Estimated by a model fitted to DFT

formula  space group  system  functional  pairing energy (positive if bound) for Ta$_\text{Hf}$[−1] + Co$_\text{i}$[−1] ⇌ (Ta$_\text{Hf}$-Co$_\text{i}$)[−2] [eV]
polar orthorhombic hafnium dioxide  Pca2$_{1}$  complex formed by an interstitial cobalt atom and tantalum incorporated on the hafnium sublattice  ML-HSE06  0.84